Neural-network predictions for possibly hypothetical materials:

Compound & Method & Remark & Result \\
\hline
CaZr0.75Sn0.25O3/LaAlO3 on SrTiO3(001) & an ML model of a dielectric-dependent hybrid + SOC & this method failed a lab check & VBO (CaZr0.75Sn0.25O3 relative to LaAlO3) -0.52 eV \\
La0.5Y0.5InO3/Ba0.5Ca0.5HfO3 heterojunction (substrate: LSAT(001)) & an ML model of a dielectric-dependent hybrid + SOC & this method failed a lab check & VBO (La0.5Y0.5InO3 relative to Ba0.5Ca0.5HfO3) 0.67 eV \\
BaZr0.5Sn0.5O3/KTaO3 heterojunction (substrate: PrScO3(001)) & an ML model of a dielectric-dependent hybrid + SOC & this method failed a lab check & VBO (BaZr0.5Sn0.5O3 relative to KTaO3) -0.36 eV \\
Ba0.5Pb0.5TiO3/SrHf0.25Ti0.75O3 heterojunction (substrate: LaInO3(001)) & an ML model of a dielectric-dependent hybrid + SOC & this method failed a lab check & VBO (Ba0.5Pb0.5TiO3 relative to SrHf0.25Ti0.75O3) 0.57 eV \\